Machine-learning estimates, not calculations

Sc on In's site next to Ti on In's site in bixbyite In2O3 was studied in ML-HSE06, where its binding energy of the pair in charge state +1 equals 0.07 eV.